Machine-learning estimates, not calculations

Within estimated r2SCAN+rVV10, the SmRh(110)/NaCl(110) interface (remark: this method failed a lab check: work of separation) is found to have a W_sep of 0.65 J/m². the Th₂N₂Te(101)/NaYS₂(0001) interface was studied in estimated r2SCAN+rVV10, where its W_sep equals 1.34 J/m². Within estimated r2SCAN+rVV10, the Nb₂C(201)/AlTi₄N₃(0001) interface is found to have a W_sep of 4.63 J/m². I4/mcm RbN3(001) on R-3m KLaO2(0001) was studied in estimated r2SCAN+rVV10, where its W_sep equals 0.3 J/m². Within estimated r2SCAN+rVV10, C2/m CoGe(100) on Pnma Cr3C2(001) is found to have a W_sep of 3.84 J/m². Within estimated r2SCAN+rVV10, Pnma SrNbO3(010) on Fm-3m YN(100) (remark: this method failed a lab check: work of separation) is found to have a W_sep of 1.88 J/m². Fm-3m Al(110) on I-42m Cu2ZnSiTe4(110) was studied in estimated r2SCAN+rVV10 (remark: this method failed a lab check: work of separation), where its W_sep equals 0.88 J/m². the Ta₅Si₃(110)/Mo₅Ge₃(101) interface was studied in estimated r2SCAN+rVV10, where its W_sep equals 4.33 J/m². Within estimated r2SCAN+rVV10, the ZnO(0001)B/hexagonal GaN(0001)A interface is found to have a W_sep of 4.34 J/m². the Ni₃Si(111)/Zr₂InN(0001) interface was studied in estimated r2SCAN+rVV10, where its W_sep equals 4.76 J/m². the Mo₂N(101)/Ti₃InN(110) interface was studied in estimated r2SCAN+rVV10, where its W_sep equals 4.86 J/m². the Au(110)/InGaP₂(112) [zincblende (110)] interface was studied in estimated r2SCAN+rVV10 (remark: this method failed a lab check: work of separation), where its W_sep equals 1.54 J/m².